Surrogate-model predictions

Within ML-r²SCAN+rVV10, P63/mmc SrAgP(10-10) on P4mm BaTiO3(210) is found to have a W_sep of 0.99 J/m2.
Within ML-r²SCAN+rVV10, fcc gold(100)/tetragonal thulium oxyiodide (001) (remark: this method failed a lab check: work of separation) is found to have a W_sep of 0.52 J/m2.
orthorhombic scandium monogermanide (001)/hexagonal thulium(10-10) was studied in ML-r²SCAN+rVV10, where its W_sep equals 2.34 J/m2.
Within ML-r²SCAN+rVV10, P4/mmm Sr2Nb5O9(001) on R-3m PdCoO2(0001) is found to have a W_sep of 3.55 J/m2.
Pb-ended tetragonal perovskite-type lead titanate (100) covered by cerium(001) was studied in ML-r²SCAN+rVV10 (remark: this method failed a lab check: a work of adhesion's change between two substrates), where its W_sep equals 1.51 J/m2.
Within ML-r²SCAN+rVV10, C2/m As2Te3(001) on P21/c ZrO2(110) is found to have a W_sep of 0.62 J/m2.
P42/mnm ZnF2(100) on I-42d CuGaS2(101) was studied in ML-r²SCAN+rVV10, where its W_sep equals 0.92 J/m2.
Within ML-r²SCAN+rVV10, fcc copper(111)/tetragonal silver aluminum sulfide (110) (remark: this method failed a lab check: work of separation) is found to have a W_sep of 1.28 J/m2.
rhenium diboride-type rhenium diboride (10−10) covered by platinum(001) was studied in ML-r²SCAN+rVV10 (remark: this method has passed no lab check, and failed one on pairs that react), where its W_sep equals 5.26 J/m2.
β-W(111)/tetragonal zirconium silicon selenide (001) was studied in ML-r²SCAN+rVV10, where its W_sep equals 1.97 J/m2.
Within ML-r²SCAN+rVV10, P6/mmm BaAg5(10-10) on Fm-3m KCl(100) (remark: this method failed a lab check: work of separation) is found to have a W_sep of 0.39 J/m2.
P-3m1 SiTe2(0001) on Pm-3n Nb3Sn(111) was studied in ML-r²SCAN+rVV10, where its W_sep equals 2.89 J/m2.